Estimated by a model fitted to DFT

cuprite Cu2O(111) with a rhombohedral B6P(0001) overlayer | ML-estimated r2SCAN+rVV10 | work of separation 2.9 J/m²
P-31m Ta2N(0001) on P-3m1 La2O3(0001) | ML-estimated r2SCAN+rVV10 (remark: this method failed a lab check: work of separation) | work of separation 2.3 J/m²
4H SiC(10-10) with an orthorhombic Cr3C2(001) overlayer | ML-estimated r2SCAN+rVV10 (remark: this method failed a lab check: work of separation) | work of separation 3.6 J/m²
Ca(111) on HfO2(101) (tetragonal zirconia structure) | ML-estimated r2SCAN+rVV10 (remark: this method failed a lab check: a work of adhesion's change between two substrates) | work of separation 1.1 J/m²
P63mc Ru7B3(10-10) on Fm-3m ThN(100) | ML-estimated r2SCAN+rVV10 | work of separation 3.8 J/m²
L12 ThRh3(111) with a cubic LaSe(100) overlayer | ML-estimated r2SCAN+rVV10 | work of separation 2.2 J/m²
Rh(001) deposited on orthorhombic perovskite-type NaTaO3(010) | ML-estimated r2SCAN+rVV10 (remark: this method failed a lab check: a work of adhesion's change between two substrates) | work of separation 0.9 J/m²
orthorhombic LaRh(010) with a cubic Laves phase NdMg2(110) overlayer | ML-estimated r2SCAN+rVV10 | work of separation 1.5 J/m²
orthorhombic SrCaGe(001) with an orthorhombic NiSi(001) overlayer | ML-estimated r2SCAN+rVV10 (remark: this method failed a lab check: work of separation) | work of separation 1.9 J/m²
rhombohedral PdCoO2(01-15) with a face-centered cubic Pt(100) overlayer | ML-estimated r2SCAN+rVV10 | work of separation 3 J/m²
body-centered cubic Nb(100) with an orthorhombic Ni2Si(100) overlayer | ML-estimated r2SCAN+rVV10 | work of separation 4.6 J/m²
rhombohedral CaPdF6(01-12) with a tetragonal Ba2PbO4(110) overlayer | ML-estimated r2SCAN+rVV10 | work of separation 1 J/m²
orthorhombic InGaN2(010) [wurtzite (10-10)] with a TiO2(112) (I41/amd) overlayer | ML-estimated r2SCAN+rVV10 | work of separation 1.2 J/m²
tetragonal YB4(001) with a tetragonal NbP(001) overlayer | ML-estimated r2SCAN+rVV10 | work of separation 4.2 J/m²
orthorhombic ZrGe2(010) with a monoclinic TaSb2(20-1) overlayer | ML-estimated r2SCAN+rVV10 | work of separation 1.9 J/m²
C2/m Sr2Ru3O10(10-1) on I4/mcm Mo2B(001) | ML-estimated r2SCAN+rVV10 | work of separation 5.4 J/m²
monoclinic BiS2(10-1) with a monoclinic HfO2(111) overlayer | ML-estimated r2SCAN+rVV10 | work of separation 1 J/m²
Sr(111) deposited on ruthenium diboride-type OsB2(110) | ML-estimated r2SCAN+rVV10 (remark: this method has passed no lab check, and failed one on pairs that react) | work of separation 2.2 J/m²
rhombohedral CuGaO2(01-12) with a tetragonal Ta4N5(001) overlayer | ML-estimated r2SCAN+rVV10 (remark: this method failed a lab check: work of separation) | work of separation 1.4 J/m²
hexagonal TiB2(0001) with a cubic ScSb(100) overlayer | ML-estimated r2SCAN+rVV10 | work of separation 3.1 J/m²
cubic La2O3(110) with an orthorhombic perovskite SrNbO3(100) overlayer | ML-estimated r2SCAN+rVV10 (remark: this method failed a lab check: work of separation) | work of separation 1.4 J/m²
tetragonal Bi2O2Te(103) with a cubic KZnF3(110) overlayer | ML-estimated r2SCAN+rVV10 | work of separation 0.6 J/m²
bct In(101) with a tetragonal NbP(101) overlayer | ML-estimated r2SCAN+rVV10 | work of separation 2 J/m²
Fm-3m GdSb(100) on P63/mmc Os(10-10) | ML-estimated r2SCAN+rVV10 | work of separation 3.2 J/m²